Output of a DFT surrogate (not simulated directly).

FeBO₃ (Pnma), neutral missing O atom, oxygen-rich environment / ML-DFT (r2SCAN) / formation energy 4.7 eV
Lu₅HfTaGe₃C₂ (Pmmm), neutral missing C atom, carbon-rich environment / ML-DFT (r2SCAN) / formation energy 2.1 eV
BaSiB2Se6 (P1), neutral Se vacancy, Se-rich / ML-DFT (r2SCAN) / formation energy 2.2 eV
C13H12ClNO (P-1), neutral N vacancy, N-rich / ML-DFT (r2SCAN) / formation energy 2.0 eV